ML-r2SCAN gives TiMn₅W₆ (Immm, no. 71) a R(650 nm) of 60 %.

ML-r2SCAN+rVV10 gives Sr4Sb2PTe (P2/m) a R(650 nm) of 26 %.